Properties predicted by machine learning for materials that may not exist (not simulated directly):

| Crystal | Space group | System | Functional | Remark | Charge-state transition level (1−/0) referenced to the VBM [eV] |
|---|---|---|---|---|---|
| AgGeSbO5 | C2/c | Al-on-Ge substitution | ML-r2SCAN with HSE06 band edges | further charges may be stable | 1.1 |
| GeSi3 | P-4m2 | C-on-Ge substitution | ML-r2SCAN with HSE06 band edges | further charges may be stable | 1.1 |
| CdCu2SiTe2Se2 | Fmm2 | Li-on-Cd substitution | ML-DD-RSH-CAM | further charges may be stable | 0.0 |
| Bi3Mg2Sb3O14 | P1 | O vacancy | ML-r2SCAN with HSE06 band edges | further charges may be stable | 3.4 |
| HfMnCu2S4 | P21/m | Sb-on-S substitution | ML-HSE | further charges may be stable | 0.6 |
| Gd2Zr2O7 | C2/m | Cl on O's site | ML-HSE | further charges may be stable | 5.2 |
| CuCd2NpLiTeSe4 | P-1 | Cu on the Li site | ML-HSE | further charges may be stable | 1.5 |
| Al2CaO4 | Cmcm | Li-on-Ca substitution | ML-r2SCAN with HSE06 band edges | further charges may be stable | 1.3 |
| CaMgC2O6 | R-3 | Li-on-Mg substitution | ML-DD-RSH-CAM | further charges may be stable | 2.6 |
| Sc3Ga5O12 | Ia-3d | Zn on Sc's site | ML-HSE | further charges may be stable | 0.8 |
| TaAlSrO5 | C2/c | Al on the Sr site | ML-r2SCAN with HSE06 band edges | further charges may be stable | 4.6 |
| Bi2Se3 | P21/c | Bi on the Se site | ML-r2SCAN+rVV10 with HSE06 band edges | further charges may be stable | 0.7 |